This document contains no calculations or measurements, only machine-learned estimates of what each named method would give. Some random noise has been added.

In ML-hybrid DFT (HSE06), the binding energy (positive if they attract) (between neutral defects) associated with a Zr interstitial defect next to a Na interstitial defect in zinc-blende SiGe (F-43m, ordered mixed crystal) is about 1.0 eV.
Turning to the dopant-decorated vacancy NAlV in Si (remark: all defects neutral), the ML-hybrid DFT (HSE06) total binding energy amounts to about 3.49 eV.
The ML-hybrid DFT (HSE06) overall binding energy for the GeBiV complex in silicon-I (remark: all defects neutral) is 2.6 eV.
For F on Si's site next to interstitial W in zinc-blende SiGe (F-43m, an ordered alloy), the ML-hybrid DFT (HSE06) binding energy E_b (energy cost of separating the pair) for neutral pair from neutral constituents is 2.75 eV.
ML-hybrid DFT (HSE06) pair binding energy (isolated defects minus complex) for neutral defects for the complex formed by the B interstitial and substitutional Cu in α-Ge: 2.6 eV.
For the pairing energy (energy released on pairing) for neutral pair from neutral constituents of a Ta–Ta defect pair (Ta_i–Ta_Si) in diamond cubic silicon, ML-hybrid DFT (HSE06) yields 1.85 eV.
Entry for ruthenium at an interstitial site trapped by a vacant site bordered by one Sn in substitutional positions in Si (remark: all defects neutral): ML-hybrid DFT (HSE06) incremental interstitial binding energy = 3.2 eV.
System: a Ba(Ge)-C(i) pair in diamond-cubic Ge (Fd-3m, #227); functional: ML-hybrid DFT (HSE06); association energy for neutral defects (energy cost of separating the pair): 1.6 eV.
